Neural-network predictions for possibly hypothetical materials (not first-principles results).

With ML-r2SCAN+rVV10, we obtain for ZrS₂(0001) [P3̄m1] on top of Nd₂O₂Se(0001) [P3̄m1] (remark: this method failed a lab check) a work per unit area to separate the interface into two free surfaces of 0.45 J/m².